Calculated results with some random noise added

| formula | space group | system | theory | remark | binding energy (positive if they attract) (between neutral defects) [eV] |
|---|---|---|---|---|---|
| HfO₂ | Pca2₁ | lanthanum-for-hafnium substitution paired with a magnesium-for-hafnium substitution (LaHf–MgHf) | approximate HSE06 | the host may rearrange around Mg_Hf(0) | 1.46 |